Machine-learning estimates, not calculations

| Compound | Functional | Remark | Work of separation [J/m²] |
|---|---|---|---|
| film of TaN (11-20) (P-6m2) on orthorhombic Li2PdO2 (011) | estimated r2SCAN+rVV10 | this method failed a lab check: work of separation | 3.41 |
| Fm-3m Co2FeAl(111) on P4/n SrBr2(100) | estimated r2SCAN+rVV10 | this method failed a lab check: work of separation | 0.91 |